Predictions of a model fitted to DFT for materials that may not exist (not simulated directly):

[ML-DFT (r2SCAN)] Sr₃Li₂Fe₂O₅Se₂ (space group P4̄m2): largest sphere-integrated spin magnetisation = 3.5 Bohr magnetons
[ML-r2SCAN+U] Co₃V(PO₄)₄ (space group Pm): largest sphere-integrated spin magnetisation = 3.1 Bohr magnetons
[ML-DFT (r2SCAN)] intermetallic Co₂NiIn (space group Fm3̄m): largest sphere-integrated spin magnetisation = 1.9 Bohr magnetons
[ML-r2SCAN+U] barium cobalt tin oxide Ba₂CoSnO₆ (space group C2/m): largest sphere-integrated spin magnetisation = 3.0 Bohr magnetons
[ML-DFT (r2SCAN)] MnCo2P2 (space group Pmma): largest sphere-integrated spin magnetisation = 3.1 Bohr magnetons
[ML-DFT (r2SCAN)] Ti7Ni6 (space group R-3m): largest sphere-integrated spin magnetisation = 0.5 Bohr magnetons
[ML-r2SCAN+U] iron zirconium niobium oxide FeZrNbO₆ (space group P4₂nm): largest sphere-integrated spin magnetisation = 4.1 Bohr magnetons
[ML-DFT (r2SCAN)] intermetallic Pb₁₂MgFe₆ (space group Im3̄): largest sphere-integrated spin magnetisation = 2.9 Bohr magnetons
[ML-r2SCAN+U] PuH₂CP₂O₆ (space group C2/m): largest sphere-integrated spin magnetisation = 3.9 Bohr magnetons
[ML-DFT (r2SCAN)] intermetallic BaMnRu₆ (space group P4/mmm): largest sphere-integrated spin magnetisation = 3.5 Bohr magnetons
[ML-r2SCAN+rVV10] C₁₅H₁₃F₂MnN₃ (space group P1̄): largest sphere-integrated spin magnetisation = 4.2 Bohr magnetons
[ML-DFT (r2SCAN)] intermetallic Nb₃Mo₄ (space group Fddd): largest sphere-integrated spin magnetisation = 0.5 Bohr magnetons